A: TaAg3Se4 has an ML-estimated band gap of 2.21 electron volts.

The ML-estimated band gap of Ba3Mg3Zr2Nb6S25 has a value of 1.7 eV.

RbSnF2Br (room temperature) — ML-estimated bandgap: 3.40 eV

Students should remember that YAg0.94Rb0.06O2 [R-3m] has an ML-estimated energy gap of 3.89 electron volts.

The ML-estimated forbidden gap characteristic of Li2TiAs2O8 is 3.40 electron volts.

Nd4Sn3O12 datasheet
ML-estimated fundamental gap (typ.): 4.37 eV

By comparison, the ML-estimated band gap of Eu0.2Y0.8NbO4 is 4.03 eV.